ML-r2SCAN+rVV10 gives the (111) facet of LaSbTe (Pnma) an E$_{surf}$ of 0.80 J/m2.
ML-r2SCAN+rVV10 predicts that the (102) facet of TiWN$_2$ (Pnma) has an E$_{surf}$ of 2.56 J/m2.
ML-DFT-r2SCAN gives the (121) facet of SrPdAg (Imma) an E$_{surf}$ of 0.79 J/m2.
ML-r2SCAN+U predicts that the (110) facet of Mo$_8$O$_{23}$ (P2/c) has an E$_{surf}$ of 0.56 J/m2.
ML-r2SCAN+rVV10 predicts that the (010) facet of AgSi$_2$P$_3$ (Cmc2$_1$) has an E$_{surf}$ of 0.88 J/m2.
ML-DFT-r2SCAN gives the (10$\bar{1}$2) facet of ScIn$_3$C$_3$ (P6$_3$/mmc) an E$_{surf}$ of 1.00 J/m2.
ML-DFT-r2SCAN gives the (001) surface of Ta2O5 (C2/m) an E$_{surf}$ of 0.74 J/m2.
ML-DFT-r2SCAN predicts that the (11$\bar{2}$0) facet of BaY$_2$Zn$_3$ (P6/mmm) has an E$_{surf}$ of 0.83 J/m2.
ML-DFT-r2SCAN gives the (001) facet of Co$_2$PdTa (P4/mmm) an E$_{surf}$ of 2.37 J/m2.
ML-DFT-r2SCAN gives the (10$\bar{2}$) facet of Bi$_3$VNb$_{12}$O$_{36}$ (P1) an E$_{surf}$ of 0.82 J/m2.
ML-r2SCAN+rVV10 predicts that the (10$\bar{1}$19) facet of Ba$_8$Rh$_3$Ag (R$\bar{3}$m) has an E$_{surf}$ of 0.38 J/m2.
ML-DFT-r2SCAN predicts that the (101) facet of AgCuHg$_2$ (Cccm) has an E$_{surf}$ of 0.53 J/m2.
ML-DFT-r2SCAN gives the (01$\bar{1}$5) facet of FeMoIr$_7$ (R$\bar{3}$m) an E$_{surf}$ of 2.71 J/m2.
ML-r2SCAN+rVV10 gives the (110) facet of C$_{10}$H$_8$CoN$_8$O$_2$ (P$\bar{1}$) an E$_{surf}$ of 0.21 J/m2.
ML-r2SCAN+rVV10 predicts that the (20-1) surface of Bi2Se2S (C2/m) has an E$_{surf}$ of 0.23 J/m2.
ML-DFT-r2SCAN predicts that the (110) surface of HfTa2As (P42/n) has an E$_{surf}$ of 1.83 J/m2.
ML-DFT-r2SCAN gives the (100) facet of InICl$_4$ (I4/mcm) an E$_{surf}$ of 0.05 J/m2.
ML-DFT-PBEsol predicts that the (310) facet of Sc$_3$MgC (Pm$\bar{3}$m) has an E$_{surf}$ of 1.59 J/m2.
ML-DFT-r2SCAN gives the (1$\bar{2}$0) facet of TcSb$_4$ (P$\bar{1}$) an E$_{surf}$ of 0.65 J/m2.
ML-DFT-r2SCAN predicts that the (101) facet of Ba$_2$Cu$_3$Rh$_5$ (Ibam) has an E$_{surf}$ of 1.10 J/m2.
ML-DFT-r2SCAN predicts that the (112) facet of beryllium titanate (P2$_1$/c) has an E$_{surf}$ of 1.08 J/m2.
ML-DFT-r2SCAN predicts that the (001) facet of Sr$_2$AgZn$_7$ (P4/mbm) has an E$_{surf}$ of 0.85 J/m2.
ML-DFT-r2SCAN predicts that the (103) facet of Y$_2$MoMn$_2$FePd$_4$ (P$\bar{4}$m2) has an E$_{surf}$ of 1.50 J/m2.
ML-r2SCAN+rVV10 gives the (10$\bar{1}$1) facet of Y$_3$Ti$_5$Te$_4$As (P$\bar{6}$) an E$_{surf}$ of 1.26 J/m2.